At the ML-r²SCAN with HSE06 band edges level, Lu in an interstitial position in orthorhombic MgO3Se (#62) (in the growth that favours it most) (remark: further charges may be stable) shows a formation energy with Fermi level in mid gap of 6.76 eV.